Neural-network predictions (not first-principles results):

Y2Au3C5 in Ibam | ML-r²SCAN | bulk resistivity at room temperature 50 micro-ohm cm
Lu5CO4 in I4/mmm | ML-PBEsol | bulk resistivity at room temperature 18.5 micro-ohm cm